However they are worded, all statements below give machine-learned estimates of the named method's results, not calculations or measurements. Some random noise has been added.

Method: ML-estimated r2SCAN+rVV10; property: relaxed separation work (lower of the values for leaving the impurity on the film or on the substrate); structure: Cd(0001) in contact with ReB2(10-10) across an interface containing 7.4 atoms of Cl per square nanometre (remark: this method has passed no lab check, and failed one on pairs that react); value: about 0.9 J/m2.
Here the pairing energy (neutral pair from neutral constituents, positive if bound) for an Ag interstitial neighboring a Mo interstitial in hexagonal boron nitride is given by ML-estimated hybrid DFT (HSE06) as about 1.9 eV.
The value we adopt for the ML-estimated hybrid DFT (HSE06) binding energy (neutral pair from neutral constituents, > 0 is attractive) of the Fᵢ–S_O center in disilicon dinitride oxide (Cmc2₁) is about 0.1 eV.
The short answer is that the ML-estimated hybrid DFT (HSE06) total binding energy (fully separated minus clustered, neutral charge states throughout) for a vacant site bordered by one Zn and one Mg in substitutional positions in Si is 3.84 eV.
For a system consisting of the interface between Sb(0001) and W2C(111) containing Zr at 0.80 monolayer coverage (remark: not checked against measurements), the ML-estimated DFT (r2SCAN) work of adhesion (energy per area to part the interface into relaxed surfaces, leaving the impurity where the energy is lower) is 2.6 J/m2.
In this work, the dopant segregation energy for the N_i defect at the interface of Os on Si(111) (remark: an idealized interface) at the ML-estimated DFT (r2SCAN) level is -2.29 eV.
Property: binding energy of the complex for neutral pair from neutral constituents (energy cost of separating the pair); system: the N–Cu complex (N_{Si}–Cuᵢ) in zinc blende SiGe (an ordered alloy); ML-estimated hybrid DFT (HSE06) value: 0.95 eV.
Result for the interface between Ag(001) and TiC(001) containing Mn at 1.00 monolayer coverage (remark: this method has passed no lab check, and failed one on pairs that react), ML-estimated r2SCAN+rVV10 level, impurity-modified work of separation: about 2.63 J/m2.
Checked the ML-estimated DFT (r2SCAN) segregation energy (final minus initial energy as the dopant leaves the semiconductor interior for the best interface site) for B substituting for Si at the buried interface of Ni2Ge (Co2Si type)-covered Si(110) (remark: an idealized interface) and got -0.35 eV.
With the ML-estimated DFT (r2SCAN) functional, the interfacial segregation energy for Te on a host lattice site located at the SiGe(110)/W boundary (remark: an idealized interface) works out to about -1.6 eV.
For a Zn–Ge defect pair (Zn_Si–Ge_Si) in Si, the ML-estimated hybrid DFT (HSE06) binding energy (positive if they attract) (between neutral defects) is about 0.3 eV.
The ML-estimated DFT (r2SCAN) data give the interfacial dopant segregation energy for a single C atom replacing Si sitting between the NbAu2 (relaxed from COD 1510446) film and the Si(111) surface (remark: an idealized interface) as -0.3 eV.
The pair binding energy (energy released on pairing) for neutral defects that ML-estimated hybrid DFT (HSE06) assigns to O in an interstitial position neighboring a Se substitutional in Si-I is 0.43 eV.
Evaluating the energy of segregation (dopant at the optimal interface site minus dopant in the semiconductor) for TiSi2 on Ge(111) with Be at a site normally held by Ge at the interface (remark: an idealized interface) with ML-estimated DFT (r2SCAN) gives about -1.1 eV.
Method: ML-estimated hybrid DFT (HSE06); property: interstitial binding energy (relative to the existing neutral cluster and a distant neutral interstitial, positive if bound); structure: the defect in silicon-I made by adding vanadium at an interstitial site to a monovacancy with three Mg substituted in its first shell; value: 1.99 eV.
With the ML-estimated hybrid DFT (HSE06) functional, the total binding energy for a vacant site bordered by two S and one Be in substitutional positions in Si (remark: all defects neutral) works out to 7.3 eV.
Applied to the Mn_Al-Zn_i complex in aluminium nitride (AlN), ML-estimated hybrid DFT (HSE06) gives the binding energy of the complex (positive means attraction) for neutral pair from neutral constituents as 2.4 eV.
